Estimated by a model fitted to DFT

- Al2 O3 in R-3c, No. 167, interstitial nitrogen diffusion, corundum, 1- charge state: ML-estimated r²SCAN migration barrier 1.77 eV